Q: What does ML-r2SCAN give for Mg2Co2I (P63/mmc, no. 194)?
A: The E_f is -0.15 eV/atom.

Task: estimate the ML-r2SCAN result for Os3AgGe2 (Cmmm, no. 65).
Answer: E_f 0.26 eV/atom

Q: What does ML-PBEsol give for Ni3PH (R-3c, no. 167)?
A: The E_f is -0.34 eV/atom.

Q: What does ML-r2SCAN give for La3YAu2 (Pmc21, no. 26)?
A: The E_f is -0.64 eV/atom.

Task: estimate the ML-r2SCAN result for CaRu2SiAs (I4mm, no. 107).
Answer: E_f -0.79 eV/atom

Task: estimate the ML-r2SCAN result for Mg14Ag13 (Pm-3m, no. 221).
Answer: E_f -0.19 eV/atom

Q: What does ML-r2SCAN give for KTi2O5 (C2/m, no. 12)?
A: The E_f is -2.89 eV/atom.

Q: What does ML-r2SCAN+U give for Cr6FeS4O8 (Fddd, no. 70)?
A: The E_f is -1.69 eV/atom.